Approximate values from a learned model for possibly hypothetical materials (not first-principles results):

[an ML model of a dielectric-dependent hybrid with spin–orbit coupling] LaLu₀.₂₅Ga₀.₇₅O₃/LaScO₃ heterojunction on BaTiO₃(001) (remark: this method failed a lab check): hole barrier from the first layer into the second = 0.1 eV
[ML-r²SCAN+rVV10 with HSE06 band edges] Fm-3m Pt(110) on Fm-3m RaF2(111) (remark: this method failed a lab check): electron barrier = 3.6 eV
[ML-DFT-r2SCAN] Pt₄Zn(111) (Cmmm): work function = 5.2 eV
[ML-DFT-HSE06] O₂Pt (Pnnm), Eu at the Pt position (EuPt) (remark: further charges may be stable): transition level above valence band (0/-1) = 0.9 eV
[ML-DFT-HSE06] Bi₃Cs₁₂CuO₁₁ (P1): estimated band gap = 2.6 eV
[ML-r²SCAN+rVV10] I41/amd YVO4(110) on C2/m In2Ge2O7(111) (remark: this method failed a lab check): work of separation = 1.3 J/m²
[ML-r²SCAN with HSE06 band edges] Nb–N-terminated diamond(110) interface (remark: this method failed a lab check): electron barrier = 2.7 eV
[ML-DFT-r2SCAN] B₂InLi₃O₆ (P2₁/c): hole mass = 5 m_e
[ML-DFT-r2SCAN] amorphous SiO₂/HfO₂ with a mixed-oxide dipole layer (75% Mo, 25% Hg) (remark: a learned potential made the glass; this method failed a lab check; the HfO2 is largely crystalline): threshold shift = -0.53 V
[ML-DFT-r2SCAN] Ba3Mn10V6Pt3 (Pnma): bulk modulus = 56 GPa
[ML-DFT-r2SCAN] Na3Sr8In2Rh3 (Fd-3m): formation energy = -0.2 eV per atom
[ML-DFT-r2SCAN] NdTiGe3 (P63/mmc), (10-11) surface: surface energy = 1.3 J/m²
[ML-HSE06 with spin–orbit coupling] AlAs/Ga₀.₅Al₀.₅P heterojunction on GaP(001) (remark: this method failed a lab check): electron barrier from the first layer into the second = 0.2 eV
[ML-DFT-HSE06] Ca2HgAsP (Cmc21): electronic permittivity = 10
[ML-r²SCAN+rVV10 and PBEsol] BaLaCuTe3 (Cmcm): electronic permittivity = 9
[ML-DFT-r2SCAN] As₃Cd₄Tl (R3̄m): formation energy = -0.1 eV per atom
[ML-DFT-r2SCAN] TmCuO2 (P2/c): mean electron effective mass = 0.7 electron masses
[ML-HSE06 with spin–orbit coupling] GaAs/In₀.₃₁₂₅Al₀.₆₈₇₅As₀.₅Sb₀.₅ heterojunction on GaSb(001) (remark: this method failed a lab check): hole barrier from the first layer into the second = 0.3 eV
[ML-DFT-r2SCAN] Co3Ir2 (R-3m): bulk modulus = 258 GPa
[ML-RPBE] SrCa4(PO4)3F (C2/c), (110) surface: adsorption energy of S by RPBE = 0.8 eV
[ML-DFT-r2SCAN] Ge₂Pt₂Y(116) (I4/mmm): work function = 4.2 eV
[ML-DFT-r2SCAN] O₆Pb₄Pt (R3̄c), calculated at 300 K: isotopically pure lattice thermal conductivity = 1.7 W/(m K)
[ML-DFT-r2SCAN] a-Si₄₄C₃₉O₁₇ (at.%, mass density 2.305 g cm⁻³) (remark: a learned potential made the glass): static dielectric constant = 9
[ML-DFT-r2SCAN] CaGaRh₃Si (P6̄m2): estimated band gap = 0.0 eV